Machine-learning estimates, not calculations

formula, method, remark, work of separation W_sep [J m-2]
P63/mmc InSe(0001) on R-3m TlBiTe2(01-12), ML-predicted r2SCAN+rVV10, -, 0.17
NbP(001)/Sm2O2Te(101) interface, ML-predicted r2SCAN+rVV10, this method failed a lab check: work of separation, 2.05
fcc Co(100)/Hf3Si2(100) interface, ML-predicted r2SCAN+rVV10, -, 4.29
CaTi2O4(021)/TiSe2(0001) interface, ML-predicted r2SCAN+rVV10, -, 1.93
Cmcm Gd3NbO7(100) on Fm-3m PbSe(110), ML-predicted r2SCAN+rVV10, -, 0.98
Ir(111) on Hf-ended SrHfO3(101) (orthorhombic perovskite structure), ML-predicted r2SCAN+rVV10, this method failed a lab check: a work of adhesion's change between two substrates, 1.57
LaCu2(10-11)/Cu2ZnSnS4(100) interface, ML-predicted r2SCAN+rVV10, this method failed a lab check: work of separation, 1.82
PrMg(100)/Ta2C(0001) interface, ML-predicted r2SCAN+rVV10, -, 2.83
Co2B(101)/CuAl2(211) interface, ML-predicted r2SCAN+rVV10, -, 3.96
Fm-3m Ag(110) on Pm-3m MgAg(100), ML-predicted r2SCAN+rVV10, -, 2.09
Ta5Si3(110)/Ti3Se4(10-10) interface, ML-predicted r2SCAN+rVV10, -, 2.23
Pnma IrSi(010) on P21/c Co2Al9(101), ML-predicted r2SCAN+rVV10, -, 3.7
CoAl(110) on RuB2(210) (ruthenium diboride structure), ML-predicted r2SCAN+rVV10, "this method has passed no lab check, and failed one on pairs that react", 3.7
P63/mmc Re(0001) on P4/mmm TiAlN2(110) [rock salt (100)], ML-predicted r2SCAN+rVV10, -, 2.73
tetragonal GeO2(100)/MgBr2(0001) interface, ML-predicted r2SCAN+rVV10, -, 0.16
InSb(100)/Na2PtO2(010) interface, ML-predicted r2SCAN+rVV10, -, 0.76
Fm-3m Au(111) on Im-3m Cs(111), ML-predicted r2SCAN+rVV10, -, 0.98
Nb3Sn(100)/Zr2Si(101) interface, ML-predicted r2SCAN+rVV10, -, 3.75
film of Ca(001) on BaWO4(001) (scheelite structure), ML-predicted r2SCAN+rVV10, this method failed a lab check: a work of adhesion's change between two substrates, 0.83
YTaO4(001)/TiO2(101) [I41/amd] interface, ML-predicted r2SCAN+rVV10, -, 1.3
ScVO4(101)/MnF2(100) interface, ML-predicted r2SCAN+rVV10, -, 0.76
GaAs(110)/CuGaSe2(101) interface, ML-predicted r2SCAN+rVV10, -, 0.62
ScSi(010)/Nd2O3(01-11) interface, ML-predicted r2SCAN+rVV10, this method failed a lab check: work of separation, 1.47
YPt3(100)/TiB2(10-12) interface, ML-predicted r2SCAN+rVV10, -, 4.59